A fitted model's guesses for known or invented materials (not simulated directly)

Task: estimate the ML-HSE06 with spin–orbit coupling result for the Al0.5Ga0.5As0.5625P0.4375–Si heterointerface, (110) orientation, at the in-plane lattice constant of Ge (remark: this method failed a lab check).
Answer: valence band offset ΔEv (positive if lower in Si) -0.33 eV

Task: estimate the ML-HSE06 with spin–orbit coupling result for the Ga0.4375In0.5625P–AlSb0.8125As0.1875 heterointerface, (001) orientation, at the in-plane lattice constant of GaAs (remark: this method failed a lab check).
Answer: valence band offset ΔEv (positive if lower in AlAs0.1875Sb0.8125) -1.01 eV

Q: What does ML-HSE06 with spin–orbit coupling give for the Ga0.9375In0.0625N–Mg0.125Cd0.125Zn0.75O heterointerface, (0001) orientation, at the in-plane lattice constant of AlN (remark: this method failed a lab check)?
A: The valence band offset ΔEv (positive if lower in Mg0.125Cd0.125Zn0.75O) is 0.02 eV.

Task: estimate the ML-HSE06 with spin–orbit coupling result for the CdTe0.375S0.625–CdSe heterointerface, (110) orientation, at the in-plane lattice constant of GaSb (remark: this method failed a lab check).
Answer: valence band offset ΔEv (positive if lower in CdSe) 0.29 eV

Q: What does ML-HSE06 with spin–orbit coupling give for the Zn0.3125Mg0.6875Se0.3125Te0.6875–CdTe0.6875S0.3125 heterointerface, (001) orientation, at the in-plane lattice constant of MgS0.3125Te0.6875 (remark: this method failed a lab check)?
A: The valence band offset ΔEv (positive if lower in CdS0.3125Te0.6875) is -0.40 eV.

Q: What does ML-HSE06 with spin–orbit coupling give for In0.5Ga0.5As/AlAs0.625Sb0.375 on InAs(110) (remark: this method failed a lab check)?
A: The valence band offset ΔEv (positive if lower in AlAs0.625Sb0.375) is 0.11 eV.

Q: What does ML-HSE06 with spin–orbit coupling give for In0.375Ga0.625As0.0625Sb0.9375/Al0.1875Ga0.8125Sb on GaSb(001) (remark: this method failed a lab check)?
A: The valence band offset ΔEv (positive if lower in Al0.1875Ga0.8125Sb) is 0.17 eV.

Q: What does ML-HSE06 with spin–orbit coupling give for the Ga0.25Al0.75Sb–MgTe0.5Se0.5 heterointerface, (110) orientation, at the in-plane lattice constant of GaSb (remark: this method failed a lab check)?
A: The valence band offset ΔEv (positive if lower in MgSe0.5Te0.5) is 1.69 eV.

Task: estimate the ML-HSE06 with spin–orbit coupling result for In0.1875Al0.8125As0.875Sb0.125/GaP on InP(001) (remark: this method failed a lab check).
Answer: valence band offset ΔEv (positive if lower in GaP) -0.19 eV

Q: What does ML-HSE06 with spin–orbit coupling give for the In0.5Al0.5As0.875P0.125–In0.25Ga0.75As0.6875Sb0.3125 heterointerface, (110) orientation, at the in-plane lattice constant of InP (remark: this method failed a lab check)?
A: The valence band offset ΔEv (positive if lower in In0.25Ga0.75As0.6875Sb0.3125) is -0.64 eV.

Task: estimate the ML-HSE06 with spin–orbit coupling result for In0.1875Al0.125Ga0.6875As0.9375P0.0625/GaAs0.8125P0.1875 on GaAs(001) (remark: this method failed a lab check).
Answer: valence band offset ΔEv (positive if lower in GaAs0.8125P0.1875) 0.03 eV

Q: What does ML-HSE06 with spin–orbit coupling give for the Ga0.375Al0.625Sb–Ga0.75In0.25Sb heterointerface, (001) orientation, at the in-plane lattice constant of InP (remark: this method failed a lab check)?
A: The valence band offset ΔEv (positive if lower in In0.25Ga0.75Sb) is -0.36 eV.

Task: estimate the ML-HSE06 with spin–orbit coupling result for the AlAs–In0.4375Ga0.5625As0.3125Sb0.6875 heterointerface, (001) orientation, at the in-plane lattice constant of InAs0.1875P0.8125 (remark: this method failed a lab check).
Answer: valence band offset ΔEv (positive if lower in In0.4375Ga0.5625As0.3125Sb0.6875) -1.10 eV

Task: estimate the ML-HSE06 with spin–orbit coupling result for Ge/Si0.65625Ge0.25Sn0.09375 on Si(110) (remark: this method failed a lab check).
Answer: valence band offset ΔEv (positive if lower in Si0.65625Ge0.25Sn0.09375) 0.47 eV

Q: What does ML-HSE06 with spin–orbit coupling give for the InP0.5As0.5–Ga0.5625Al0.4375As heterointerface, (001) orientation, at the in-plane lattice constant of InP (remark: this method failed a lab check)?
A: The valence band offset ΔEv (positive if lower in Al0.4375Ga0.5625As) is -0.06 eV.

Task: estimate the ML-HSE06 with spin–orbit coupling result for the InP–Ga0.375In0.625As heterointerface, (001) orientation, at the in-plane lattice constant of In0.5Al0.5As (remark: this method failed a lab check).
Answer: valence band offset ΔEv (positive if lower in In0.625Ga0.375As) -0.47 eV